Machine-learning estimates for materials that may not exist:

When Ta2V3Si3(101) (space group Ibam) is calculated with ML-r2SCAN, the work function Φ is 4.2 eV.

When CeFeAsGe2 (space group I-4m2) is calculated with ML-r2SCAN, the E_form is -0.5 eV per atom.